Estimated by a model fitted to DFT

| crystal | theory | remark | result |
|---|---|---|---|
| Fe(110) deposited on polar orthorhombic hafnia-structured HfO2(100) | surrogate r2SCAN+rVV10 | this method failed a lab check: a work of adhesion's change between two substrates | interface separation energy 1.8 J/m² |
| Sc(0001) deposited on Ti2N(101) | surrogate r2SCAN+rVV10 | this method has passed no lab check, and failed one on pairs that react | interface separation energy 3 J/m² |
| YRh2(110) (Fd-3m) on a CuI(110) (F-43m) substrate | surrogate r2SCAN+rVV10 | this method failed a lab check: work of separation | work of separation per unit area 1.7 J/m² |
| FeNi3(100) (Pm-3m) on a Ca2SiO4(100) (Pnma) substrate | surrogate r2SCAN+rVV10 | this method failed a lab check: work of separation | work of separation per unit area 0.8 J/m² |
| Zr2Si(101) (I4/mcm) on a Pt2Ge(10-10) (P-62m) substrate | surrogate r2SCAN+rVV10 | - | work of separation per unit area 4.4 J/m² |
| YPt3(110) (Pm-3m) on a TlInTe2(110) (I4/mcm) substrate | surrogate r2SCAN+rVV10 | this method failed a lab check: work of separation | work of separation per unit area 2.4 J/m² |
| NbN(10-10) (P-6m2) on a PdTe2(0001) (P-3m1) substrate | surrogate r2SCAN+rVV10 | - | work of separation per unit area 0.5 J/m² |
| Ce(001) on Sc2O3(110) (bixbyite structure) | surrogate r2SCAN+rVV10 | this method failed a lab check: a work of adhesion's change between two substrates | interface separation energy 1.4 J/m² |